Estimates, from a fitted model

Columns: ML-estimated band gap [eV]; ML-estimated average atomic volume [Å³ per atom]
vanadium silver sulfide VAg₃S₄: 1.28 23.5
sodium lithium mercury selenide NaLiHgSe₂: 1.43 22.9
Pd0.7Pt0.3Br4: 1.04 29.2
TlPbI2.66Br0.34: 2.19 39.6
sodium antimonide Na₃Sb₁₁: 0.65 31.2
Co0.41Al2.59O4: 4.44 9.22
Cs₀.₈Li₀.₂Nd₂CuSe₄: 1.56 27.6
Al₂Na₂Bi₂O₃Cl₈: 3.67 23.4
Bi₃SbO₆: 2.75 16.61
aluminum copper platinum chloride AlCu₀.₉Pt₀.₁Cl₄: 3.63 25.0
calcium samarium gallium telluride Ca₂SmGaTe₅ (Cmc2₁): 1.14 31.2
PSe₂: 2.26 26.8
MgAg₂GeS₄: 2.73 22.1
strontium tungsten sulfide SrWS₄: 2.27 25.2
Zn₆B₃BiS₁₂: 2.34 19.67
Cs₂Te₀.₉₈Sn₀.₀₂Cl₆: 2.82 31.6